Surrogate-model predictions

orthorhombic Ag3Sn(001)/rhombohedral Ba2PCl(10-14) / ML-estimated r²SCAN+rVV10 (remark: this method failed a lab check: work of separation) / interfacial work of separation: 1 J m-2